crystal; space group; system; method; remark; result
tetragonal Ba2CaCd4In3O2; I4/mmm; -; ML-r2SCAN; -; E_f -1.08 eV atom⁻¹
Nb3Te on ZnO(000-1); -; -; ML-r2SCAN with HSE06 band edges; this method failed a lab check; Schottky barrier height for electrons 0.20 eV
tetragonal HfMoO5; P41212; (101) slab, from the bulk band edges; ML-HSE06; -; ionization energy 9.17 eV
La0.64H0.36 glass (ρ = 2.102 g/cm³); -; -; ML-r2SCAN+rVV10; a learned potential made the glass; Young's modulus (Y) 40.5 GPa